Surrogate-model predictions for real and hypothetical materials (not first-principles results):

Compound	Symmetry	Case	Method	Remark	Result
hexagonal Co(0001)/HfSiS(001) interface	-	-	ML-r²SCAN+rVV10	this method failed a lab check	work of separation per unit area 1.63 J/m^2
Al1 Fe5 Ir4 Li1 Ta1	Amm2	-	ML-r2SCAN meta-GGA	-	B<sub>0</sub> 206 GPa
Li8 N2 Te1	I4<sub>1</sub>md	Tb atom occupying a Li lattice site (Tb<sub>Li</sub>), under the most favorable growth conditions for the defect	ML-r²SCAN with HSE06 band edges	further charges may be stable	defect formation energy at mid-gap 2.14 eV
Ga2 Hg1 S4	Fd-3m	-	ML-HSE06 hybrid DFT	-	ion-clamped dielectric constant 7.44
Sb1 Sc1	Cmcm	-	ML-PBEsol + spin-orbit coupling	-	ρ(300 K) 27.4 μΩ·cm
RhGe in contact with ZnO(000-1)	-	-	ML-r2SCAN meta-GGA	-	interface energy per unit area 1.51 J/m^2
β-In<sub>0.5</sub>Ga<sub>1.5</sub>O<sub>3</sub>/β-In<sub>0.25</sub>Ga<sub>1.75</sub>O<sub>3</sub> on a (001) β-Ga<sub>2</sub>O<sub>3</sub> substrate	-	-	an ML model of a dielectric-dependent hybrid + spin-orbit coupling	this method failed a lab check	E<sub>c</sub>(β-In<sub>0.25</sub>Ga<sub>1.75</sub>O<sub>3</sub>) - E<sub>c</sub>(β-In<sub>0.5</sub>Ga<sub>1.5</sub>O<sub>3</sub>) 0.17 eV
Ag2 Cs4 P1 Sb1	Amm2	-	ML-GW (G0W0 from r²SCAN)	-	estimated band gap 1.93 eV
LaPd<sub>3</sub> in contact with Si(110)	-	-	ML-r²SCAN with HSE06 band edges	this method failed a lab check	n-type SBH 0.59 eV
R-3m PtTe(0001) on Fm-3m Xe(110)	-	-	ML-r²SCAN+rVV10	this method failed a lab check	work of separation per unit area 0.17 J/m^2
Zr2Pt2AlSb	I-42d	-	ML-r2SCAN meta-GGA	without LO-TO splitting	highest phonon wavenumber at q = 0 (without LO–TO splitting) 306 1/cm
Sn1 Ta3 Te6	P6<sub>3</sub>22	-	ML-HSE06 hybrid DFT	-	estimated band gap 0.00 eV
Ba0.5Pb0.5Hf0.25Sn0.75O3/Sr0.5Pb0.5ZrO3 on SrZrO3(001)	-	-	an ML model of a dielectric-dependent hybrid + spin-orbit coupling	this method failed a lab check	E<sub>v</sub>(Ba<sub>0.5</sub>Pb<sub>0.5</sub>Hf<sub>0.25</sub>Sn<sub>0.75</sub>O<sub>3</sub>) - E<sub>v</sub>(Sr<sub>0.5</sub>Pb<sub>0.5</sub>ZrO<sub>3</sub>) -0.75 eV
Au(001)/TiC(110) stack	-	-	ML-r²SCAN+rVV10	this method failed a lab check	interface separation energy 2.89 J/m^2
amorphous Si74Ti26 oxide	-	-	ML-HSE06 hybrid DFT	a learned potential made the glass	estimated band gap including tail states 4.95 eV
Mg2GaAsN4	I-4	interstitial N	ML-HSE06 hybrid DFT	further charges may be stable	(+/0) charge transition level above the VBM 1.64 eV
double-layer CaI<sub>2</sub>	-	-	ML-r²SCAN+rVV10	this method failed a lab check	separation energy per unit area 0.163 J/m^2
Be2Hf3O8	C2/m	-	ML-r²SCAN+rVV10	-	B<sub>0</sub> 164 GPa
Rh(111)/LiNbO<sub>3</sub>(11−20) stack	-	-	ML-r²SCAN+rVV10 with HSE06 band edges	-	n-type SBH 1.37 eV
Ir3Pt2Si2	C2/m	-	ML-r²SCAN+rVV10	-	ΔE<sub>f</sub> -0.45 eV/atom
O7 Sr3 Ti2	I4/mmm	Ta atom occupying a Ti lattice site (Ta<sub>Ti</sub>), under the most favorable growth conditions for the defect	ML-r²SCAN with HSE06 band edges	further charges may be stable	defect formation energy at mid-gap -1.70 eV
Br8 Li2 Pb3	C2/m	(20-1) facet	ML-r2SCAN meta-GGA	-	surface energy 0.10 J/m^2
Gd2Ga3BiC3O15	C2/c	-	ML-r²SCAN+rVV10	-	B<sub>0</sub> 147 GPa
Cd2 Ni1 O8 Ta2	C2/c	(100) facet	ML-r2SCAN meta-GGA	-	IP 5.63 eV
Na2 Pb1 Sn4 Zn1	P1	-	ML-r2SCAN meta-GGA	-	m<sub>h</sub>* 0.285 m0
amorphous Ba52Ta48 oxide	-	-	ML-r2SCAN meta-GGA	a learned potential made the glass	zero-frequency dielectric constant 13.8
SnNiS3	Pnma	-	ML-r2SCAN meta-GGA	-	ε(0) 15.2
Pt2 Ti3 Zn2	Cmmm	-	ML-r2SCAN meta-GGA	-	ρ(300 K) 33.2 μΩ·cm
NaCo3O6	C2/m	-	ML-r2SCAN meta-GGA	-	ΔE<sub>f</sub> -1.31 eV/atom
Ge1 Pd72 Si23	P1	-	ML-r2SCAN meta-GGA	-	ΔE<sub>f</sub> -0.58 eV/atom
a-Al–Y–Si–O (14.4 at.% Al, 12.5 at.% Y, 11 at.% Si and 62.2 at.% O)	-	-	ML-HSE06 hybrid DFT	a learned potential made the glass	estimated band gap including tail states 5.55 eV
V(110)/MgCO<sub>3</sub>(10−14) stack	-	-	ML-r²SCAN+rVV10 with HSE06 band edges	-	n-type SBH 2.18 eV